ML-r²SCAN predicts that the (213̄0) surface of Ni₂LiAl₃ (space group P6₃/mmc) has an electron work function of 4.05 eV. ML-r2SCAN+rVV10 predicts that the (213̄0) surface of Sc₂PN (space group P6₃/mmc) has an electron work function of 3.61 eV. ML-r2SCAN+rVV10 gives the (102) surface of NaIn₂Ga (space group Pnma) an electron work function of 3.52 eV. ML-r²SCAN predicts that the (001) surface of WCo₂ (space group Immm) has an electron work function of 4.77 eV. ML-r²SCAN gives the (112̄0) surface of Na₂LiCN₂ (space group P6/m) an electron work function of 2.13 eV. ML-r²SCAN predicts that the (001) surface of HfPtAg (space group P4/nmm) has an electron work function of 4.35 eV. ML-r²SCAN gives the (105) surface of HfSc8AgGeIr5 (space group Immm) an electron work function of 3.72 eV. ML-r²SCAN predicts that the (30-31) surface of Ir3GaPb2 (space group P6/mmm) has an electron work function of 4.40 eV. ML-r²SCAN gives the (001) surface of Ba2OPb (space group Cmcm) an electron work function of 2.41 eV. ML-GGA-PBEsol gives the (102) surface of SrIr₄In₆ (space group I4̄2m) an electron work function of 3.94 eV. ML-r²SCAN predicts that the (110) surface of NbFeAl (space group F4̄3m) has an electron work function of 4.34 eV. ML-r²SCAN predicts that the (114) surface of Mn₅ZnB₂ (space group I4/mcm) has an electron work function of 4.27 eV. ML-r2SCAN+rVV10 gives the (10-10) surface of Hf3Ti7Ga3Sb3 (space group P-62m) an electron work function of 4.46 eV. ML-r²SCAN gives the (100) surface of Ba₃Ni₂Si₂ (space group Pbcm) an electron work function of 2.17 eV. ML-r2SCAN+rVV10 predicts that the (100) surface of FePdTe₄ (space group C2/m) has an electron work function of 4.95 eV. ML-r²SCAN gives the (013) surface of TiTcB₂ (space group Amm2) an electron work function of 4.30 eV. ML-r²SCAN predicts that the (111) surface of TiRhCu (space group Fm3̄m) has an electron work function of 4.11 eV. ML-r²SCAN predicts that the (112) surface of Ta₂Cr₃C₂ (space group I4/mmm) has an electron work function of 4.02 eV. ML-r²SCAN gives the (11-20) surface of Fe3Ni13 (space group P-6m2) an electron work function of 4.52 eV. ML-r²SCAN predicts that the (10-17) surface of Y8Si3SeS4 (space group R-3m) has an electron work function of 3.20 eV. ML-r²SCAN predicts that the (112) surface of O2ZnSb3 (space group P-4m2) has an electron work function of 4.42 eV. ML-r²SCAN predicts that the (021) surface of Ag₂Au₃Ge₅ (space group Ibam) has an electron work function of 4.59 eV. ML-r²SCAN gives the (001) surface of CaBe₂Rh (space group Pnma) an electron work function of 3.12 eV. ML-r²SCAN predicts that the (110) surface of NbGe₅ (space group P2/c) has an electron work function of 4.52 eV. ML-r²SCAN gives the (101) surface of Nb₃Cr₈Si₈ (space group Pnma) an electron work function of 4.44 eV. ML-r²SCAN gives the (010) surface of Sr₂SnC₃ (space group Fmmm) an electron work function of 2.78 eV. ML-r2SCAN+rVV10 predicts that the (012) surface of SbGeSe (space group Pmmn) has an electron work function of 4.67 eV. ML-r²SCAN predicts that the (201) surface of Cr3Ge2 (space group P4/mbm) has an electron work function of 4.49 eV. ML-r2SCAN+rVV10 predicts that the (210) surface of PaRh₂In (space group Fm3̄m) has an electron work function of 3.74 eV. ML-GGA-PBEsol predicts that the (001) surface of Mg₂HfIr₂Pt (space group P4/mmm) has an electron work function of 4.20 eV. ML-r²SCAN predicts that the (021) surface of CoNi3 (space group Pmma) has an electron work function of 4.82 eV. ML-r2SCAN+rVV10 predicts that the (001) surface of CaCoSn (space group P4/nmm) has an electron work function of 2.57 eV.